VIr3 on SiGe(001) by ML-DFT-r2SCAN -> interfacial energy γ 0.23 J m-2
TiN(001) deposited on Mg-ended MgB2(0001) by ML-r2SCAN+rVV10 (remark: this method failed a lab check) -> work of separation 1.53 J m-2
Nb2SnC (space group P63/mmc) by ML-DFT-r2SCAN -> predicted band gap 0.00 eV
rhombohedral CoPO3 (space group No. 167), neutral V_O center, O-rich conditions by ML-DFT-HSE06 -> formation energy 4.61 eV
hexagonal Sc2O2S(0001)/orthorhombic InPO4(001) junction by ML-r2SCAN+rVV10 with HSE06 band edges -> valence band lineup (Sc2O2S measured from InPO4) 1.16 eV
trigonal Te(10-10) covered by tetragonal TiAlN2(001) [rock salt (100)] by ML-r2SCAN+rVV10 with HSE06 band edges (remark: this method failed a lab check) -> n-type SBH 0.28 eV
(114) orthorhombic Cr3Zr surface (space group No. 71) by ML-DFT-r2SCAN -> E_surf 2.01 J m-2
amorphous Si77Ba17Sr6 oxynitride with 35% N by ML-DFT-r2SCAN (remark: a learned potential made the glass) -> static dielectric constant 8.5
trigonal AlFeTe3 (space group No. 164) by ML-r2SCAN+rVV10 -> predicted band gap 0.00 eV
triclinic SrPS4 (space group No. 2) by ML-DFT-r2SCAN -> conduction-band effective mass 1.76 m_e
(101) tetragonal RuGd2O5 surface (space group No. 85) by ML-DFT-r2SCAN -> E_surf 1.10 J m-2
SrLuF5 (space group C2/c), Lu on Sr's site by ML-DFT-HSE06 (remark: further charges may be stable) -> (0/-) level relative to the valence band maximum 8.78 eV
monoclinic VSc2Pu2O12 (space group No. 15) by ML-r2SCAN+U -> rigidity modulus 38.4 GPa
hexagonal titanium (Ti) (space group No. 194), Sr at infinite dilution by ML-DFT-r2SCAN -> enthalpy of solution from the pure element 3.34 eV
Ni(100)/ZrS3 monolayer by ML-r2SCAN+rVV10 -> unrelaxed interfacial cleavage energy 3.82 J m-2
amorphous SiO2/HfO2 stack with an oxide layer whose cations are 75% dysprosium and 25% tellurium by ML-DFT-r2SCAN (remark: a learned potential made the glass; this method failed a lab check; the HfO2 is largely crystalline) -> ΔVth -0.418 V
Ho2Hf5Fe3O20 (space group P63/m), at 300 K by ML-r2SCAN+U -> monoisotopic lattice thermal conductivity 2.09 W/(m·K)
amorphous In67Ba14Ga13W6 oxide by ML-r2SCAN+rVV10 (remark: a learned potential made the glass) -> ΔEf -2.00 eV per atom
rhombohedral Pt6Ca2B (space group No. 166) by ML-DFT-r2SCAN -> predicted band gap 0.00 eV
cubic PbSe(111) deposited on hexagonal Re(0001) by ML-r2SCAN+rVV10 (remark: this method failed a lab check) -> work of separation 1.63 J m-2
R-3m CdCN2(11-20) on P42/mnm FeF2(001) by ML-r2SCAN+rVV10 (remark: this method failed a lab check) -> work of separation 0.91 J m-2
W(110)/BiOCl monolayer by ML-r2SCAN+rVV10 -> unrelaxed interfacial cleavage energy 0.63 J m-2
(101) tetragonal PtCaSi3 surface (space group No. 107) by ML-DFT-r2SCAN -> r2SCAN Ead(CO) -1.10 eV
orthorhombic BeCa2P2 (space group No. 25) by ML-DFT-r2SCAN -> enthalpy of formation -1.09 eV per atom
monoclinic Pu2PaNa3Se6 (space group No. 12) by ML-DFT-HSE06 -> predicted band gap 0.00 eV
cubic elemental gallium (Ga) (space group No. 225), Sb at infinite dilution by ML-DFT-r2SCAN -> enthalpy of solution from the pure element 0.86 eV
glassy Al2O3-La2O3-HfO2 (molar ratio 41.5:21.1:37.4) by ML-DFT-r2SCAN (remark: a learned potential made the glass) -> static dielectric constant 15.4
crystalline NbRu on amorphous HfSiO4 with 2 O/nm² between them by ML-DFT-r2SCAN (remark: a learned potential made the glass) -> work of separation with slabs frozen at the interface geometry 2.09 J m-2
InxGa1−xSb (x = 0.1875)/InAs heterojunction, coherently strained to (001)-oriented GaSb by ML-HSE06 + SOC (remark: this method failed a lab check) -> conduction band lineup (InAs measured from In0.1875Ga0.8125Sb) -0.80 eV
(110) orthorhombic MgSr2Se3 surface (space group No. 36) by ML-r2SCAN+rVV10 -> E_surf 0.58 J m-2
Pt7Cu5 (space group Pmm2), (104) surface by ML-DFT-r2SCAN -> E_surf 1.65 J m-2
Na3BaSr2Sb3 (space group Amm2), Ni on Ba's site by ML-DFT-HSE06 (remark: further charges may be stable) -> (0/-) level relative to the valence band maximum 0.56 eV